crystal  symmetry  system  functional  remark  result
WTi2N(10-14)  R-3m  -  an ML model of the study of adsorption in HSE06 (starting from r²SCAN's structures)  -  hybrid-DFT (HSE06) adsorption energy for *H -1.3 eV
amorphous Si67K33 oxynitride with 10% N  -  -  ML-r²SCAN  a learned potential made the glass  static dielectric constant 6.0
Rh3Pt2PdAg6(100)  Pc  -  ML-r²SCAN+D3  -  surface formation energy 1.4 J m⁻²
NbUCsO6(001)  P2_1/c  from the bulk band edges  ML-r²SCAN  -  ionization potential (IP) 5.7 eV